Estimates, from a fitted model

For each compound: ML-estimated stiffness coefficient C11 [GPa]; ML-estimated melting point [kelvins]; ML-estimated highest phonon frequency [cm⁻¹]; ML-estimated hardness [GPa]
Tb2Ti2S7 134, 1539, 387, 3.45
NiIr3 457, 2077, 212, 2.41
Lu2Mg4CoGe2 132, 1379, 308, 5.1
SrCrI4Cl 31.3, 787, 278, 1.18
Ni0.952Cd0.048O 308, 2039, 488, 5.8
Fe1.9Ga0.1O3 313, 1716, 666, 8.4
NaBrF6 27.1, 438, 598, 1.20
W0.89V0.11 493, 3161, 277, 6.3